Properties predicted by machine learning (not simulated directly):

Task: estimate the ML-r²SCAN result for crystalline Sr$_{3}$W on top of Al$_{2}$O$_{3}$, with 4.5 O/nm² at the interface (remark: a learned potential made the glass; this method failed a lab check).
Answer: effective metal work function 3.07 eV

Task: estimate the ML-r²SCAN result for Sc on amorphous SiO2 (remark: a learned potential made the glass; this method failed a lab check).
Answer: effective metal work function 3.33 eV

Q: What does ML-r²SCAN give for MoPt on amorphous SiO2 (remark: a learned potential made the glass; this method failed a lab check)?
A: The effective metal work function is 4.58 eV.

Task: estimate the ML-r²SCAN result for crystalline NbN on top of HfSiO$_{4}$ (remark: a learned potential made the glass; this method failed a lab check).
Answer: effective metal work function 3.91 eV

Task: estimate the ML-r²SCAN result for crystalline HfAlC$_{2}$ on top of HfO$_{2}$, with 2 O/nm² at the interface (remark: a learned potential made the glass; this method failed a lab check).
Answer: effective metal work function 3.56 eV

Q: What does ML-r²SCAN give for Ta$_{3}$Be on top of Al$_{2}$O$_{3}$ (remark: a learned potential made the glass; this method failed a lab check)?
A: The effective metal work function is 3.89 eV.

Q: What does ML-r²SCAN give for Sb$_{3}$Hf on top of HfO$_{2}$, with 4.5 O/nm² at the interface (remark: a learned potential made the glass; this method failed a lab check)?
A: The effective metal work function is 4.32 eV.

Task: estimate the ML-r²SCAN result for Cu$_{3}$Ga on top of Al$_{2}$O$_{3}$ (remark: a learned potential made the glass; this method failed a lab check).
Answer: effective metal work function 4.10 eV

Q: What does ML-r²SCAN give for Co$_{3}$Ni on top of SiO$_{2}$ (remark: a learned potential made the glass; this method failed a lab check)?
A: The effective metal work function is 4.25 eV.

Task: estimate the ML-r²SCAN result for Hf3W on amorphous HfO2 (remark: a learned potential made the glass; this method failed a lab check).
Answer: effective metal work function 3.49 eV

Task: estimate the ML-r²SCAN result for CaIn on amorphous HfO2 with 2 O/nm² between them (remark: a learned potential made the glass; this method failed a lab check).
Answer: effective metal work function 3.46 eV

Q: What does ML-r²SCAN give for crystalline NiW on amorphous HfO2 (remark: a learned potential made the glass; this method failed a lab check)?
A: The effective metal work function is 4.17 eV.

Task: estimate the ML-r²SCAN result for Ir$_{3}$Tc on top of HfO$_{2}$, with 7 O/nm² at the interface (remark: a learned potential made the glass; this method failed a lab check).
Answer: effective metal work function 5.67 eV

Task: estimate the ML-r²SCAN result for crystalline Ni$_{3}$Ti on top of ZrO$_{2}$ (remark: a learned potential made the glass; this method failed a lab check).
Answer: effective metal work function 3.95 eV

Q: What does ML-r²SCAN give for Co$_{3}$Fe on top of HfO$_{2}$ (remark: a learned potential made the glass; this method failed a lab check)?
A: The effective metal work function is 4.25 eV.

Q: What does ML-r²SCAN give for crystalline ZnZrN$_{2}$ on top of ZrO$_{2}$ (remark: a learned potential made the glass; this method failed a lab check)?
A: The effective metal work function is 3.87 eV.

Task: estimate the ML-r²SCAN result for crystalline W$_{3}$MoC$_{4}$ on top of Al$_{2}$O$_{3}$, with 2 O/nm² at the interface (remark: a learned potential made the glass; this method failed a lab check).
Answer: effective metal work function 4.99 eV

Task: estimate the ML-r²SCAN result for Sn$_{3}$Pt on top of HfO$_{2}$, with 2 O/nm² at the interface (remark: a learned potential made the glass; this method failed a lab check).
Answer: effective metal work function 4.66 eV

Task: estimate the ML-r²SCAN result for Rh$_{3}$Pd on top of Al$_{2}$O$_{3}$ (remark: a learned potential made the glass; this method failed a lab check).
Answer: effective metal work function 4.87 eV

Q: What does ML-r²SCAN give for crystalline PtRu on amorphous HfO2 with 2 O/nm² between them (remark: a learned potential made the glass; this method failed a lab check)?
A: The effective metal work function is 5.25 eV.

Task: estimate the ML-r²SCAN result for crystalline TiAlN2 on amorphous HfO2 with 7 O/nm² between them (remark: a learned potential made the glass; this method failed a lab check).
Answer: effective metal work function 5.55 eV

Q: What does ML-r²SCAN give for crystalline AlPb on top of ZrO$_{2}$ (remark: a learned potential made the glass; this method failed a lab check)?
A: The effective metal work function is 3.68 eV.

Task: estimate the ML-r²SCAN result for Ru$_{3}$Zr on top of HfO$_{2}$ (remark: a learned potential made the glass; this method failed a lab check).
Answer: effective metal work function 4.04 eV

Task: estimate the ML-r²SCAN result for largely disordered WPb on top of HfSiO$_{4}$ (remark: a learned potential made the glass; this method failed a lab check).
Answer: effective metal work function 4.25 eV